Na2Cd2AlV3O12 (space group Cc) was studied in ML-DFT-PBEsol, where its average volume per atom equals 12.7 Å³ per atom. IrSi64 (space group R-3m) was studied in ML-DFT-r2SCAN, where its longitudinal sound velocity equals 8.43 km s⁻¹.